Task: estimate the ML-r2SCAN shifted to the HSE06 gap + spin-orbit coupling result for Fr3K2F5 (space group I4/mmm).
Answer: α at 589 nm (direct transitions only) 0.0 per μm

Q: What does ML-r2SCAN shifted to the HSE06 gap give for Sc3Pu(MoO3)2 (space group C2)?
A: The α at 589 nm (direct transitions only) is 14.9 per μm.

Q: What does ML-r2SCAN shifted to the HSE06 gap give for lanthanum niobate (space group C2/c)?
A: The α at 589 nm (direct transitions only) is 0.0 per μm.

Task: estimate the ML-r2SCAN shifted to the HSE06 gap result for SbOF (space group Pnma).
Answer: α at 589 nm (direct transitions only) 0.0 per μm